Crystal, Space group, Theory, Result
YBi2Se4, R-3m, ML-r2SCAN, reflectance (633 nm) 31.9 %
VSiPd2As2, Pmc2_1, ML-r2SCAN, largest spin moment within a sphere 1.49 μB